Compound; Symmetry; Functional; εs
CsKPbO3; Cmcm, no. 63; ML-r2SCAN; 10.5
Be5BO5N; P3m1; ML-r²SCAN0; 6.9
Cu5FeSc2Ga4O13; P-6m2; ML-r²SCAN+U, with HSE06's ε∞; 11.7
Sr3SnH2; Cmcm; ML-r2SCAN; 20.7